Wherever a method is named below, the value is a machine-learned estimate of what it would give, not a calculation or measurement. Some random noise has been added.

The value we adopt for the ML-estimated HSE06 pair dissociation energy (energy needed to split the neutral pair into isolated neutral defects) of a defect pair in tetragonal SrTiO3 with N occupying one O site next to one Zn atom in place of a host Sr atom is 0.3 eV.
Based on ML-estimated HSE06, the pair stabilization energy (energy saved by combining two neutral defects into a neutral complex) for the defect formed when a vacancy on the Si sublattice captures one Al atom in an interstitial position in SiGe, ordered as zinc blende (the real alloy is random) is estimated at 4.57 eV.
The attachment energy (one extra neutral interstitial joining a neutral cluster, positive if bound) that ML-estimated HSE06 assigns to Cl at an interstitial site attached to a cluster of one Bi substituted next to a vacancy in Ge is 2.6 eV.
[ML-estimated HSE06] The pair binding energy (neutral charge states, negative if unbound) for a single Zn interstitial with the Cu_i defect as its nearest neighbour in silicon is about 0.8 eV.
Using ML-estimated HSE06, we find that the capture energy (drop in energy on adding one neutral interstitial to the neutral cluster) for the defect in Ge made by adding an extra Cu atom between lattice sites to a vacant site bordered by three Al in substitutional positions is 2.30 eV.
Evaluating the pair binding energy (energy of the isolated neutral defects minus that of the neutral pair) for the first-neighbour pair formed by substitutional Zn on the Si site and substitutional Fe on the Si site in SiGe, ordered as zinc blende (the real alloy is random) with ML-estimated HSE06 gives 0.5 eV.
For the binding energy for the P-on-Si substitution as a nearest neighbour of interstitial S in SiGe (F-43m) (remark: all defects neutral), the ML-estimated HSE06 value is 0.7 eV.
ML-estimated r2SCAN relaxed work of separation for the Cu(111)/N-ended TaN(10-12) (tungsten carbide structure) stack with Cl at a coverage of 0.40 ML between the layers (remark: not checked against measurements): about 0.1 J/m².
The predicted segregation energy (dopant energy at the best interface site minus that inside the semiconductor) for the NbSi2/Ge(110) heterointerface hosting Ga on a host lattice site (remark: an idealized interface), using ML-estimated r2SCAN, is -0.1 eV.
Entry for the B interstitial and an extra Mn atom between lattice sites in adjacent positions in the germanium lattice: ML-estimated HSE06 pair binding energy (neutral charge states, negative if unbound) = about 2.8 eV.
In the case of the Te-on-Si substitution placed at the Zr5Si3 (Mn5Si3 type)-on-Si(111) interface (remark: an idealized interface), the segregation energy (energy change on moving the dopant from inside the semiconductor to its most stable interface site) from ML-estimated r2SCAN is -1.82 eV.
The ML-estimated HSE06 binding energy (cost of moving the two defects far apart, all species neutral) for one Cr atom in place of a host Ge atom next to the O-on-Ge substitution in SiGe is 0.85 eV.
If you need the film-substrate work of separation (including relaxation, with the impurity remaining on the surface where it is more stable) for Au(111) bonded to V-ended SrVO3(001) (cubic perovskite structure) with S at 3/4 monolayer coverage in between (remark: not checked against measurements), ML-estimated r2SCAN gives 0.4 J/m².
If you need the association energy (energy released on pairing, with all species neutral) for a single Au atom replacing Ge immediately neighbouring Au on the Si sublattice in SiGe, ordered as zinc blende (the real alloy is random), ML-estimated HSE06 gives about 0.4 eV.
